Machine-learning estimates for real and hypothetical materials (not calculations):

ML-HSE06 hybrid DFT run on Ag2Sc2HfS6 (P-31m), Sc on Ag's site (remark: further charges may be stable) finished: (1+/0) defect level above the top of the valence band = 1.81 eV
ML-r2SCAN meta-GGA run on CsLi(NH2)2 (No. 180) finished: optical permittivity ε_opt = 2.85
ML-r2SCAN meta-GGA run on Fe79Co6B15 glass (remark: a learned potential made the glass) finished: E_form = 0.05 eV/atom
ML-HSE06 + SOC run on Al0.125Ga0.875As0.875P0.125/GaAsP (18.75% P) heterojunction grown on GaAs(001) (remark: this method failed a lab check) finished: valence band discontinuity ΔE_v (positive if higher in Al0.125Ga0.875As0.875P0.125) = -0.06 eV
ML-r2SCAN meta-GGA run on MgAl3SiN5 (No. 17) finished: optical permittivity ε_opt = 4.21
ML-r2SCAN meta-GGA run on Co59Hf21Nb13Si7 glass (remark: a learned potential made the glass) finished: mass density = 10.41 g/cm3
ML-r²SCAN+rVV10 run on Zr3Mn4Bi(1 1 0) slab (No. 229) finished: surface energy per unit area = 1.43 J/m2
ML-r2SCAN meta-GGA run on TlInTe3 (No. 14) finished: low-frequency dielectric constant = 27.3
ML-r²SCAN+rVV10 with HSE06 band edges run on CoSn (0001) on top of LiTaO3 (11-20) (remark: this method failed a lab check) finished: n-type barrier height = 1.27 eV
ML-r2SCAN meta-GGA run on 90.7TeO2·8.2La2O3·1.1Ta2O5 glass (remark: a learned potential made the glass) finished: E_form = -1.77 eV/atom
ML-r²SCAN with HSE06 band edges run on DyPtSb (F-43m), Ge on Sb's site (remark: further charges may be stable; 4f levels left out) finished: acceptor ionization energy (0/1-) = 0.00 eV
ML-r²SCAN+rVV10 with HSE06 band edges run on BaPd2PbF8 (No. 140), Pb_i (remark: further charges may be stable) finished: acceptor ionization energy (0/1-) = 2.46 eV